Learned estimates of DFT results for materials that may not exist.

Calculations on SrMg<sub>5</sub>As<sub>4</sub> in P-3m1, #164 with ML-hybrid DFT (HSE06) yield a clamped-ion dielectric permittivity ε(∞) of 8.2.

Calculations on NaCrW<sub>2</sub>O<sub>8</sub> in P2/c, #13 with ML-hybrid DFT (HSE06) yield a clamped-ion dielectric permittivity ε(∞) of 4.23.

With ML-hybrid DFT (HSE06), we obtain for SrWON<sub>2</sub> in Pca2<sub>1</sub>, #29 a clamped-ion dielectric permittivity ε(∞) of 6.90.

Calculations on Cs<sub>3</sub>TiCl<sub>7</sub> in Pma2, #28 with ML-DFT (r2SCAN) yield an electronic dielectric permittivity ε<sub>el</sub> (r2SCAN meta-GGA) of 2.96.

With ML-r2SCAN and HSE06, we obtain for Eu<sub>2</sub>(C<sub>2</sub>O<sub>4</sub>)(HAsO<sub>3</sub>)<sub>2</sub>·4H<sub>2</sub>O in P-1, #2 a clamped-ion dielectric permittivity ε(∞) of 2.69.

With ML-HSE06, on the structure from r2SCAN+U, we obtain for MgCuO3 in R-3, rhombohedral an optical dielectric constant ε<sub>∞</sub> calculated with HSE06 of 8.1.

Calculations on YCuSnS3 in P21/m, monoclinic with ML-hybrid DFT (HSE06) yield a clamped-ion dielectric permittivity ε(∞) of 7.53.

With ML-hybrid DFT (HSE06), we obtain for C<sub>26</sub>H<sub>26</sub>O<sub>8</sub> in P-1, #2 a clamped-ion dielectric permittivity ε(∞) of 2.89.

With ML-hybrid DFT (HSE06), we obtain for TaON in C2/m a clamped-ion dielectric permittivity ε(∞) of 5.99.

With ML-hybrid DFT (HSE06), we obtain for Ba4SeSO10 in C2/m, monoclinic a clamped-ion dielectric permittivity ε(∞) of 3.14.

Calculations on Gd<sub>3</sub>AlVS<sub>7</sub> in P6<sub>3</sub>, #173 with ML-r2SCAN and r2SCAN+rVV10 yield a clamped-ion dielectric permittivity ε(∞) of 6.84.

Calculations on CsSc<sub>3</sub>In<sub>2</sub>Se<sub>6</sub> in P-1, #2 with ML-hybrid DFT (HSE06) yield a clamped-ion dielectric permittivity ε(∞) of 7.31.

Calculations on KAgF<sub>4</sub> in I4/mcm, #140 with ML-DFT (r2SCAN) yield a clamped-ion dielectric permittivity ε(∞) of 2.40.

Calculations on Sr2Ti3O8 in Cmmm with ML-hybrid DFT (HSE06) yield a clamped-ion dielectric permittivity ε(∞) of 5.19.

Calculations on Ag<sub>2</sub>Te in Fd-3m, #227 with ML-DFT (r2SCAN) yield an electronic dielectric permittivity ε<sub>el</sub> (r2SCAN meta-GGA) of 9.2.

Calculations on YCuMo<sub>2</sub>O<sub>8</sub> in P2<sub>1</sub>, #4 with ML-hybrid DFT (HSE06) yield a clamped-ion dielectric permittivity ε(∞) of 5.03.

With ML-DFT (r2SCAN), we obtain for RbBe<sub>2</sub>P<sub>3</sub>O<sub>10</sub> in C2/c, #15 a clamped-ion dielectric permittivity ε(∞) of 2.34.

Calculations on AgLa<sub>2</sub>VO<sub>6</sub> in P-1, #2 with ML-hybrid DFT (HSE06) yield a clamped-ion dielectric permittivity ε(∞) of 4.13.

With ML-DFT (r2SCAN), we obtain for CeTi<sub>7</sub>O<sub>16</sub> in Fmmm, #69 an electronic dielectric permittivity ε<sub>el</sub> (r2SCAN meta-GGA) of 6.71.

Calculations on TlFBr<sub>2</sub> in C2/m, #12 with ML-r2SCANh yield a clamped-ion dielectric permittivity ε(∞) of 3.62.

With ML-hybrid DFT (HSE06), we obtain for La<sub>16</sub>TiSi<sub>8</sub>C<sub>7</sub>N<sub>16</sub>O<sub>32</sub> in P-1, #2 a clamped-ion dielectric permittivity ε(∞) of 3.83.

Calculations on BaLuCuGaO5 in Pca21 with ML-r2SCAN+U and HSE06 yield a clamped-ion dielectric permittivity ε(∞) of 3.96.

With ML-hybrid DFT (HSE06), we obtain for CaFeMn<sub>2</sub>O<sub>6</sub> in C2/c, #15 a clamped-ion dielectric permittivity ε(∞) of 5.12.

With ML-PBE0, we obtain for NaLuTi<sub>2</sub>O<sub>6</sub> in Pmc2<sub>1</sub>, #26 a clamped-ion dielectric permittivity ε(∞) of 4.80.

Calculations on HgTaF<sub>7</sub> in P2<sub>1</sub>/m, #11 with ML-PBE0 yield a clamped-ion dielectric permittivity ε(∞) of 2.39.

With ML-hybrid DFT (HSE06), we obtain for In<sub>2</sub>SiO<sub>5</sub> in Pnnm, #58 a clamped-ion dielectric permittivity ε(∞) of 3.05.

Calculations on Sr<sub>3</sub>Ca<sub>3</sub>N<sub>2</sub>O<sub>3</sub> in R-3c, #167 with ML-hybrid DFT (HSE06) yield a clamped-ion dielectric permittivity ε(∞) of 4.37.

Calculations on Zn<sub>26</sub>SnS<sub>27</sub> in F-43m, #216 with ML-DFT (r2SCAN) yield a clamped-ion dielectric permittivity ε(∞) of 5.79.

Calculations on BaSr<sub>2</sub>Ga<sub>6</sub>Te<sub>12</sub> in P2<sub>1</sub>/c, #14 with ML-DFT (r2SCAN) yield an electronic dielectric permittivity ε<sub>el</sub> (r2SCAN meta-GGA) of 7.96.

With ML-DFT (r2SCAN), we obtain for Sc4Zr3O12 in R3 an electronic dielectric permittivity ε<sub>el</sub> (r2SCAN meta-GGA) of 4.70.

Calculations on AlPSe<sub>3</sub> in Cmc2<sub>1</sub>, #36 with ML-hybrid DFT (HSE06) yield a clamped-ion dielectric permittivity ε(∞) of 8.9.

With ML-DFT (r2SCAN), we obtain for La<sub>4</sub>Y<sub>2</sub>Tl<sub>3</sub>Ga<sub>3</sub>O<sub>18</sub> in P3c1, #158 an electronic dielectric permittivity ε<sub>el</sub> (r2SCAN meta-GGA) of 4.91.